crystal & functional & remark & φ$_{Bn}$ [eV] \\
\hline
Zr$_3$Ir on a cadmium sulfide (10$\bar{1}$0) substrate & ML-r²SCAN with HSE06 band edges & this method failed a lab check & -0.03 \\
niobium trialuminide on an InGaAs$_2$(001) substrate & ML-r²SCAN with HSE06 band edges & this method failed a lab check & -0.18 \\
V5Si3 on 6H-SiC(000-1) & ML-r²SCAN with HSE06 band edges & this method failed a lab check & 1.26 \\
LaZn$_5$ on a zinc sulfide (001) substrate & ML-r²SCAN with HSE06 band edges & this method failed a lab check & 0.85 \\
LaCu$_2$ on an InAlP$_2$(001) substrate & ML-r²SCAN with HSE06 band edges & this method failed a lab check & 0.75 \\
divanadium hydride on an indium phosphide (001) substrate & ML-r²SCAN with HSE06 band edges & this method failed a lab check & 0.37 \\
HfPd$_3$ on a diamond(111) substrate & ML-r²SCAN with HSE06 band edges & this method failed a lab check & 4.23 \\
PtSn on InAs(001) & ML-r²SCAN with HSE06 band edges & this method failed a lab check & -0.33 \\
Mg$_2$Au on an AlGaN$_2$(0001) substrate & ML-r²SCAN with HSE06 band edges & this method failed a lab check & 1.69 \\
platinum monogermanide on a zinc oxide (0001) substrate & ML-r²SCAN with HSE06 band edges & this method failed a lab check & 0.28 \\
Mo2B on 3C-SiC(001) & ML-r²SCAN with HSE06 band edges & this method failed a lab check & 0.52 \\
Ti$_3$Cu$_4$ on a zinc oxide (0001) substrate & ML-r²SCAN with HSE06 band edges & this method failed a lab check & -0.68 \\